Values estimated by a neural network for possibly hypothetical materials:

Calculations on the (112̄4) surface plane of hexagonal LiMgCd (P6₃/mmc) with ML-r²SCAN yield a surface energy σ of 0.73 J/m^2.

Calculations on the (110) surface of Co2SiO4 (I-42d) with ML-GGA-PBEsol yield a surface energy σ of 1.02 J/m^2.

Calculations on the (110) surface plane of orthorhombic Sc₈Fe₂Ag (Imm2) with ML-r2SCAN+rVV10 yield a surface energy σ of 1.50 J/m^2.

Calculations on the (001) surface plane of orthorhombic NbFeAs (Pnma) with ML-r²SCAN yield a surface energy σ of 1.71 J/m^2.